Compound; Symmetry; System; Theory; Remark; Result
N12H10Hg; P21/c; -; ML-r2SCAN+rVV10; -; estimated band gap Eg 3.77 eV
C4H20B6N2O14; P-1; -; ML-r2SCAN+rVV10; -; CBM effective mass 0.76 m_e
Y2C2Ge; C2/c; -; ML-r²SCAN; -; estimated band gap Eg 0.00 eV
Ca2Au7Al12; P-3; -; ML-r²SCAN; -; formation enthalpy -0.54 eV/atom
HgS/GaAs interface on a (001) GaAs substrate; -; -; ML-HSE06+SOC; this method failed a lab check; valence band step from GaAs to HgS -0.46 eV
AmBr6Cs2Li; Fm-3m; -; ML-r2SCAN+rVV10; -; CBM effective mass 6.1 m_e
SrMnGeO5; Pbam; Li on Sr's site; ML-DD-RSH-CAM; further charges may be stable; (0/-1) charge transition level above the VBM 1.67 eV
In0.125Al0.6875Ga0.1875N/Al0.0625Ga0.9375N on GaN(0001); -; -; ML-HSE06+SOC; this method failed a lab check; valence band step from Al0.0625Ga0.9375N to In0.125Al0.6875Ga0.1875N -0.27 eV
Ga21S29Se50 glass; -; -; ML-r2SCAN+rVV10; a learned potential made the glass; ρ 3.84 g/cc
Cu2PtTe6; P-31m; -; ML-r2SCAN+rVV10; -; free-carrier plasma frequency 5.11 eV
Co(Cl) alloy at 750 K; -; -; ML-r²SCAN; -; grain boundary segregation free energy -1.22 eV
As2SeTe2; R-3m; Sn incorporated on the As sublattice; an ML model of the study of a defect (r2SCAN+rVV10, against HSE06's band edges); further charges may be stable; defect formation energy E_f (EF at midgap, most favorable chemical potentials) 0.40 eV
VTe2 contact to ML TiS3; -; -; ML-r2SCAN+rVV10; -; work per unit area to rigidly separate the interface 0.31 J m-2
NbO(110) covered by NiAl(110); -; -; ML-r2SCAN+rVV10; this method failed a lab check; work of interfacial separation per unit area 2.73 J m-2
InO16Tm3V4; P-4m2; -; ML-HSE06; 4f levels left out; estimated band gap Eg 4.35 eV
Cs3I4K; I-42m; -; ML-HSE06 with spin-orbit coupling; -; estimated band gap Eg 4.72 eV